Estimates for ideal, clean interfaces

Formula & Functional & Remark & Work of separation [J/m^2] \\
\hline
Im-3m Na(100) on Pm-3m TiRu(100) & ML-predicted r2SCAN+rVV10 & - & 1.6 \\
interface between CuAu(101) and PtCoO₂(011̄2) (delafossite structure) & ML-predicted r2SCAN+rVV10 & this method has passed no lab check, and failed one on pairs that react & 1.9 \\
cubic YSb(100) on a rhombohedral Ni₃S₂(101̄1) substrate & ML-predicted r2SCAN+rVV10 & - & 1.1 \\
cubic Ir(111) on a cubic YPtSb(110) substrate & ML-predicted r2SCAN+rVV10 & this method failed a lab check: work of separation & 3.2 \\